# Neural-network predictions (not first-principles results)

ML-r2SCAN meta-GGA gives Ca₂Nb₂SnBiSbO₁₃ (P1̄) a total (electronic + ionic) dielectric constant of 33.7.
ML-r2SCAN and r2SCAN+rVV10 predicts that Cs3AlSb2 (Ibam) has a total (electronic + ionic) dielectric constant of 10.9.
ML-r2SCAN meta-GGA gives Sm₄Lu₆Sc₂₀W₅N₄₀ (P1̄) a total (electronic + ionic) dielectric constant of 48.2.
ML-r2SCAN meta-GGA predicts that Rb₃WO₃(PO₄) (C2/m) has a total (electronic + ionic) dielectric constant of 6.7.
ML-r2SCAN meta-GGA predicts that NdAs3O9 (Cc) has a total (electronic + ionic) dielectric constant of 7.5.
ML-r2SCAN and r2SCAN+rVV10 gives RbSmSe₂ (R3̄m) a total (electronic + ionic) dielectric constant of 11.6.
ML-r2SCAN meta-GGA predicts that RbLiCd₂O₃ (P4₂/mnm) has a total (electronic + ionic) dielectric constant of 11.5.
ML-r2SCAN and r2SCAN+rVV10 predicts that ZrSeTe₂ (P2₁/m) has a total (electronic + ionic) dielectric constant of 16.8.
ML-r2SCANh gives Bi₁₂HfO₂₀ (I23) a total (electronic + ionic) dielectric constant of 47.0.
ML-r2SCAN meta-GGA predicts that IrSbP (P2₁2₁2) has a total (electronic + ionic) dielectric constant of 25.7.
ML-r2SCAN and HSE06 gives PbZnF₆ (R3̄) a total (electronic + ionic) dielectric constant of 6.9.
ML-r2SCAN+U and HSE06 gives szmikite (MnSO₄·H₂O) a total (electronic + ionic) dielectric constant of 7.0.
ML-r2SCAN meta-GGA gives Ag2AuFeF6 (C2/m) a total (electronic + ionic) dielectric constant of 8.9.
ML-r2SCAN meta-GGA gives Ba₄Si₂O₇(OH)₂ (Cmc2₁) a total (electronic + ionic) dielectric constant of 12.2.
ML-HSEsol predicts that Tl₂HgSnSe₄ (I4̄2m) has a total (electronic + ionic) dielectric constant of 27.6.
ML-r2SCAN meta-GGA predicts that Rb₂SiSe₃ (Cc) has a total (electronic + ionic) dielectric constant of 7.1.
ML-r2SCAN meta-GGA gives KAs(NO₄)₂ (R3̄) a total (electronic + ionic) dielectric constant of 6.6.
ML-r2SCAN+rVV10 gives Mg₄In₂Hg₂GeS₈ (Cmc2₁) a total (electronic + ionic) dielectric constant of 13.5.
ML-r2SCAN and r2SCAN+rVV10 gives BaSrY₂Ag₂Te₆ (P2₁/m) a total (electronic + ionic) dielectric constant of 14.5.
ML-r2SCAN+rVV10 predicts that K2Be3Te6S4 (P1) has a total (electronic + ionic) dielectric constant of 12.7.
ML-r2SCAN meta-GGA gives BiTa₇O₁₉ (P6₃22) a total (electronic + ionic) dielectric constant of 56.6.
ML-r2SCAN meta-GGA predicts that NaUGa₈Ag₇O₁₉ (P1) has a total (electronic + ionic) dielectric constant of 11.5.
ML-r2SCAN meta-GGA gives Mg₂Sc₂O₅ (P6₃/mmc) a total (electronic + ionic) dielectric constant of 12.7.
ML-r2SCAN and r2SCAN+rVV10 gives LiGaSe₂ (lithium gallium selenide) (I4̄2d) a total (electronic + ionic) dielectric constant of 8.0.
ML-r2SCAN meta-GGA gives Ba₁₂Sr₂La₃RhO₂₀ (Cm) a total (electronic + ionic) dielectric constant of 28.7.
ML-r2SCAN meta-GGA predicts that K₃PO₄ (tripotassium phosphate) (Pnma) has a total (electronic + ionic) dielectric constant of 7.0.
ML-r2SCAN and r2SCAN+rVV10 gives AgGaOSe (I2₁2₁2₁) a total (electronic + ionic) dielectric constant of 11.7.
ML-r2SCAN meta-GGA predicts that SrMg₃In₂SnO₉ (P4̄m2) has a total (electronic + ionic) dielectric constant of 13.0.
ML-r2SCAN and r2SCAN+rVV10 predicts that Lu₉SiAs₃Se₁₁ (P1) has a total (electronic + ionic) dielectric constant of 16.5.
ML-r2SCAN, with HSE06's ε∞ gives Np₂V₂W₂N₈O₃ (P1̄) a total (electronic + ionic) dielectric constant of 37.3.
ML-r2SCAN+U and HSE06 predicts that ZrV₂(P₂O₇)₂ (P1̄) has a total (electronic + ionic) dielectric constant of 7.8.
ML-r2SCAN+U, with HSE06's ε∞ predicts that V₂SiO₄ (Fd3̄m) has a total (electronic + ionic) dielectric constant of 7.8.